Surrogate-model predictions

antiferrodistortive SrTiO3, Cu_Sr-Fe_Sr complex / ML-estimated HSE06 / charge-neutral pair binding energy: 0.55 eV
zinc-blende GaAs, Sr occupying one Ga site next to an interstitial Li atom / estimated HSE06 / binding energy for all-neutral constituents: 1.74 eV
bulk 2H-WS2, oxygen at a sulfur site next to a Se_S substitution / ML-estimated HSE06 / binding energy in the neutral charge state: 0.01 eV
alpha-quartz SiO2, V_O-Si_i pair / ML-HSE06 / association energy for v_O(0) + Si_i(0) → v_O–Si_i(0): 1.89 eV